Formula & Symmetry & System & Method & Remark & Result \\
\hline
Pt$_7$Cu/Cd$_2$SeTe(001) & - & - & ML-r2SCAN with HSE06 band edges & this method failed a lab check & p-type Schottky barrier height 0.86 eV \\
Hf9Ti6Cu13Ni11 & Pmn21 & - & ML-r2SCAN meta-GGA & - & cohesive energy E$_c$ 5.13 eV atom⁻¹ \\
TiLa15Sn4 & P4/mmm & - & ML-r2SCAN meta-GGA & - & imaginary dielectric function ε$_2$ (interband only) at 1 eV 46.2 \\
Tb$_3$HoNb$_4$S$_{16}$ (terbium holmium niobium sulfide) & C2 & at 300 K & ML-r2SCAN meta-GGA & - & coherence contribution to lattice thermal conductivity in percent 16.7 \\
SrTlPO$_4$ & P2$_1$2$_1$2$_1$ & - & ML-DD-r2SCANH with spin-orbit coupling & - & DD-r2SCANH minimum direct gap minus fundamental gap 0.049 eV \\
Ba$_2$NiO$_6$H$_6$ & P2$_1$/c & - & ML-r2SCAN+U and HSE06 & - & IR intensity summed over all modes 5901 km/mol \\
ordered Hf$_{0.875}$Zr$_{0.125}$O$_2$ & P$\bar{1}$ & - & ML-r2SCAN meta-GGA & - & elastic tensor component C$_{33}$ 347 GPa \\
Mg5As2O10 & Cmc21 & - & ML-r2SCAN shifted to the HSE06 gap & - & energy at which direct absorption first reaches 1 per micrometre 4.94 eV \\
Zr3Ir2Y3 & Fm-3m & - & ML-r2SCAN meta-GGA & - & L* 76.3 \\
LaY$_4$As$_5$ (lanthanum yttrium arsenide) & C2/m & - & ML-r2SCAN+rVV10 & - & imaginary dielectric function ε$_2$ (interband only) at 2 eV 10.3 \\
Nb$_2$Sc$_{24}$Ge$_9$Te$_{18}$ & R$\bar{3}$m & - & ML-r2SCAN+rVV10 & - & largest principal plasma frequency 2.29 eV \\
Na$_4$Zn$_2$GePbS$_8$ & P2$_1$2$_1$2$_1$ & - & ML-r2SCAN meta-GGA & - & cohesive energy E$_c$ 3.21 eV atom⁻¹ \\
SrMg2MoN4 & Pmn21 & - & ML-r2SCAN with spin–orbit coupling & - & spin splitting Δ$_{CB}$ 0.2 meV \\
Ba$_3$PdSn$_2$O$_9$ (barium palladium tin oxide) & P$\bar{3}$m1 & - & ML-r2SCAN meta-GGA & - & elastic tensor component C$_{33}$ 278 GPa \\
OsSi7O16 & P1 & at 300 K & ML-r2SCAN+rVV10 & - & 50% thermal conductivity accumulation frequency 63.3 cm-1 \\
BaTi3Si5S2 & P21/c & - & ML-r2SCAN meta-GGA & - & V/N 18.0 Å3/atom \\
Na$_3$MgBiSb$_3$Au$_3$ & P6$_3$/mmc & - & ML-r2SCAN+rVV10 & - & elastic tensor component C$_{11}$ 102 GPa \\
SiCO4 & R3m & - & ML-r2SCAN meta-GGA & - & Young's modulus 42.2 GPa \\
Au$_3$Pb$_3$CoZr$_5$Mg$_2$Ba & P$\bar{4}$2m & - & ML-r2SCAN meta-GGA & - & imaginary dielectric function ε$_2$ (interband only) at 1.25 eV 23.2 \\
SrHo$_2$Se$_4$ (strontium holmium selenide) & Pnma & - & ML-r2SCAN meta-GGA & - & widest gap in the phonon density of states 3 cm-1 \\
MgScRhO4 & P4122 & at 300 K & ML-r2SCAN meta-GGA & - & C$_V$/V 2.68 MJ/(m³ K) \\
Ba$_2$Mg$_3$H$_{10}$ (barium magnesium hydride) & C2/m & - & ML-r2SCAN+rVV10 shifted to the HSE06 gap & - & index of refraction n for 589 nm light 2.04 \\
CdMgSeS & P3m1 & - & ML-r2SCAN with spin–orbit coupling & - & magnitude of the valence-band spin splitting 0.04 meV \\
La9TlGe3S21 & P-1 & - & ML-r2SCAN shifted to the HSE06 gap & - & energy at which direct absorption first reaches 1 per micrometre 2.55 eV \\